ML estimates (not first-principles results):

intermetallic La₂Nb₅Ag₂Pd₃ (No. 13) / ML-DFT-r2SCAN / absorptive part of the interband relative permittivity at 1 eV: 44
LaRh₂Si₂ (No. 71) / ML-DFT-r2SCAN / absorptive part of the interband relative permittivity at 1 eV: 29
indium scandium sulfide (InSc₄S₈) (No. 166) / ML-DFT-r2SCAN / absorptive part of the interband relative permittivity at 1 eV: 2.2
aluminum tin sulfide (Al₅Sn₄S) (No. 123) / ML-DFT-r2SCAN / absorptive part of the interband relative permittivity at 1 eV: 41
intermetallic LaCu₅Al₇ (No. 44) / ML-DFT-r2SCAN / absorptive part of the interband relative permittivity at 1 eV: 34
AgB₅Pt₇Sb (No. 5) / ML-DFT-r2SCAN / absorptive part of the interband relative permittivity at 1 eV: 33
intermetallic Y₄Co₃Al₁₆ (No. 123) / ML-DFT-r2SCAN / absorptive part of the interband relative permittivity at 1 eV: 32
Tm4Be4Tc5Sb2Ir5 (P4/mbm) / ML-DFT-r2SCAN / absorptive part of the interband relative permittivity at 1 eV: 28
intermetallic Ca₂PtGa₁₂ (No. 123) / ML-DFT-r2SCAN / absorptive part of the interband relative permittivity at 1 eV: 31
L21 Cu₂ErIn / ML-DFT-r2SCAN / absorptive part of the interband relative permittivity at 1 eV: 20
calcium gold silicide (Ca₃Au₂Si₃) (No. 63) / ML-DFT-r2SCAN / absorptive part of the interband relative permittivity at 1 eV: 16
scandium zinc copper nitride (ScZnCu₅N) (No. 12) / ML-DFT-r2SCAN / absorptive part of the interband relative permittivity at 1 eV: 34
Ba2EuCoH8 (Fm-3m) / ML-DFT-r2SCAN / absorptive part of the interband relative permittivity at 1 eV: 3.6
rhodium zinc boride (Rh₃ZnB) (No. 221) / ML-DFT-r2SCAN / absorptive part of the interband relative permittivity at 1 eV: 27
Pt₈Ru₃Sr₃V₁₅Y (No. 65) / ML-DFT-r2SCAN / absorptive part of the interband relative permittivity at 1 eV: 39
intermetallic PdInAl (No. 107) / ML-DFT-r2SCAN / absorptive part of the interband relative permittivity at 1 eV: 25